Surrogate-model predictions for known or invented materials (not calculations)

We ran ML-DFT-r2SCAN on LaAu₅Ge₂ (space group Immm) and found that its plasma frequency is 4.5 eV.
When titanium nitride (100) on a hexagonal gallium nitride (101̄0) substrate, lattice match 3 is calculated with ML-r²SCAN+rVV10 with HSE06 band edges (remark: this method failed a lab check), the electron barrier is 1.0 eV.
We ran ML-r²SCAN with HSE06's shift on amorphous Zr50Ni27Hf23 oxide (remark: a learned potential made the glass; this method failed a lab check) and found that its predicted Tauc gap is 4.8 eV.
When InRuO3 (space group C2/c) is calculated with ML-r²SCAN and HSE06, the static dielectric constant is 15.
When the (201̄) surface plane of magnesium hydroxyfluoride (space group C2/m) (from the bulk band edges) is calculated with ML-r²SCAN+rVV10, the ionization energy is 7.1 eV.
We ran ML-DFT-HSE06 on the (100) surface of Ca11GaBi9 (space group Iba2) (from the bulk band edges) and found that its ionization energy is 3.9 eV.
We ran an ML model of a dielectric-dependent hybrid + SOC on lead titanate/SrHf₀.₂₅Ge₀.₇₅O₃, pseudomorphic on KTaO₃(001) (remark: this method failed a lab check) and found that its electron barrier from the first layer into the second is 0.8 eV.
When Ti₆CoN (space group P1̄) is calculated with ML-DFT-r2SCAN, the predicted band gap is 0.0 eV.
We ran ML-r²SCAN with HSE06 band edges on a Nb₄N₅ contact on β-Ga₂O₃(2̄01) (remark: this method failed a lab check) and found that its electron barrier is 0.0 eV.
We ran ML-DFT-r2SCAN on the (110) surface plane of Mn₂TiSi (space group I4/mmm) and found that its work function is 4.0 eV.
When the (010) surface of MgSnAsN (space group Cc) is calculated with ML-r²SCAN+rVV10, the ionization energy is 5.2 eV.
When Cu₂CdNS₃I (space group Pmn2₁) is calculated with ML-DFT-HSE06, the predicted band gap is 2.1 eV.
We ran ML-r²SCAN+rVV10 on a learned potential's paths on P vacancy hopping in ScTi₂P (space group Cmcm) (path: the easiest) and found that its migration barrier is 2.4 eV.
We ran ML-r²SCAN+rVV10 on a stack of two CaBi₂O₄ monolayers (remark: this method failed a lab check) and found that its work of separation is 0.36 J/m².
When NbW₂Mo₃ (space group Cmmm) is calculated with ML-DFT-r2SCAN, the shear modulus is 125 GPa.
When the point defect C_{O} in Bi₂Si₂O₇ (space group P1̄) (at the chemical potential limit most favorable to the defect) is calculated with ML-r²SCAN with HSE06 band edges (remark: further charges may be stable), the formation energy with Fermi level in mid gap is 4.9 eV.
We ran ML-HSE06 + SOC on Al₀.₈₇₅Ga₀.₁₂₅As₀.₉₃₇₅P₀.₀₆₂₅/GaAs₀.₆₈₇₅P₀.₃₁₂₅, pseudomorphic on AlAs₀.₇₅Sb₀.₂₅(001) (remark: this method failed a lab check) and found that its electron barrier from the first layer into the second is -0.1 eV.
When the (210) surface of Sn3W2O9 (space group C2) (from the bulk band edges) is calculated with ML-DFT-r2SCAN, the ionization energy is 6.1 eV.
We ran ML-r²SCAN+rVV10 on Li₂Pd(OH)₆ (space group P3̄) and found that its formation energy is -1.2 eV/atom.
We ran ML-DFT-r2SCAN on K₃GeF₇ (space group P4/mbm) (remark: without LO-TO splitting) and found that its highest zone-center phonon frequency is 640 cm-1.
When the interface between Au₃Hf and a-HfSiO₄, interfacial oxygen 2 nm⁻² is calculated with ML-DFT-r2SCAN (remark: a learned potential made the glass), the unrelaxed work of separation is 2.0 J/m².
When Na₂LiScO₃ (space group P2₁/c) is calculated with ML-DFT-r2SCAN, the electronic permittivity is 3.1.
When non-crystalline Si₀.₇₁B₀.₁₃Al₀.₀₉Y₀.₀₇O₀.₉₂₈N₀.₆₁₈ is calculated with ML-r²SCAN with HSE06's shift (remark: a learned potential made the glass; this method failed a lab check), the predicted Tauc gap is 5.0 eV.
When C₁₃H₁₀BrN₃ (space group P2₁) is calculated with ML-r²SCAN+rVV10, the hole mass is 7 m_e.
When ruthenium aluminide (100)/copper(111) is calculated with ML-r²SCAN+rVV10 (remark: this method failed a lab check), the work of separation is 4.1 J/m².
We ran ML-DD-RSH-CAM with spin-orbit coupling on EuGd₂S₄ (space group I4̄2d) and found that its predicted band gap is 2.1 eV.
When ZnGa₂NiF₁₀ (space group P3̄) is calculated with ML-r²SCAN+U, the hole mass is 17 m_e.
When Y₂NiVO₆ (space group P2₁/c) is calculated with ML-r²SCAN+U, the predicted band gap is 1.1 eV.
When cobalt monosilicide (100)/HfPdSn(100) is calculated with ML-r²SCAN+rVV10 (remark: this method failed a lab check), the work of separation is 2.9 J/m².
We ran ML-r²SCAN+rVV10 on I4/mcm W5Si3(110) on Fm-3m Cs2GeF6(111) (remark: this method failed a lab check) and found that its work of separation is 0.4 J/m².
When Y3AsB2 (space group Amm2) is calculated with ML-DFT-r2SCAN, the shear modulus is 62 GPa.
When the interface between PdV and a-SiO₂ is calculated with ML-DFT-r2SCAN (remark: a learned potential made the glass), the unrelaxed work of separation is 0.7 J/m².